Machine-learning estimates, not calculations

formula & functional & ideal work of separation (W_sep) [J m⁻²] \\
\hline
cubic KCl(110) deposited on hexagonal CrSi2(10-10) & estimated r2SCAN+rVV10 & 1.09 \\